# ML estimates for possibly hypothetical materials

When the (011) surface plane of ferrous chromate (FeCrO4) (Cmcm, #63) is calculated with ML-DFT (r2SCAN), the surface energy is 0.5 J/m2.
When a neutral N monovacancy (V_N) in Sr3Sc2GaN3 (P4/mmm, #123) (nitrogen chemical potential at its upper limit) is calculated with ML-DFT (r2SCAN), the formation energy is 2.8 eV.